Estimates for ideal, clean interfaces

When a R-3m Ba3As2O8(01-12)/Fd-3m Ge(100) stack is calculated with ML-estimated r²SCAN+rVV10, the work of separation (WoS) is 0.68 J/m2.